ML estimates for real and hypothetical materials

[ML-r2SCAN+U] V5O6(GaO3) (Cmc21): separation of the two highest valence bands in the VBM spin channel = 0.002 eV
[ML-r2SCAN+U+rVV10] RbBiMnBr6 (P-31c): separation of the two highest valence bands in the VBM spin channel = 0.000 eV
[ML-r2SCAN+U] Sr3Fe2Sb6O21 (C2/c): separation of the two highest valence bands in the VBM spin channel = 0.009 eV
[ML-r2SCAN+U+rVV10] HgCoCl4 (P-42c): separation of the two highest valence bands in the VBM spin channel = 0.007 eV
[ML-r2SCAN+U] CaLa2CoO6 (P-1): separation of the two highest valence bands in the VBM spin channel = 0.029 eV
[ML-r2SCAN+rVV10] Fe4Sb4P4Se13S13 (P-1): separation of the two highest valence bands in the VBM spin channel = 0.023 eV
[ML-r2SCAN+U] CaCrFeSnO6 (Cm): separation of the two highest valence bands in the VBM spin channel = 0.043 eV
[ML-r2SCAN+U] Ba2MnF6 (I4/mmm): separation of the two highest valence bands in the VBM spin channel = 0.189 eV
[ML-r²SCAN] RbNaCeF6 (P-31c): separation of the two highest valence bands in the VBM spin channel = 0.000 eV
[ML-r²SCAN] CsRu3O8 (P21/c): separation of the two highest valence bands in the VBM spin channel = 0.000 eV
[ML-r²SCAN] RaMo3O10 (P2_12_12_1): separation of the two highest valence bands in the VBM spin channel = 0.001 eV
[ML-r2SCAN+U] KCo(SO4)2 (F-43m): separation of the two highest valence bands in the VBM spin channel = 0.001 eV
[ML-r2SCAN+U] LiMo3O4(SbO4)3 (P-1): separation of the two highest valence bands in the VBM spin channel = 0.055 eV
[ML-r²SCAN] GdCu2GaO4 (P-3m1): separation of the two highest valence bands in the VBM spin channel = 0.000 eV
[ML-r2SCAN+U] NiVF5 (C2/c): separation of the two highest valence bands in the VBM spin channel = 0.038 eV
[ML-r²SCAN] Sr2Cu(NbO4)2 (C2/m): separation of the two highest valence bands in the VBM spin channel = 0.439 eV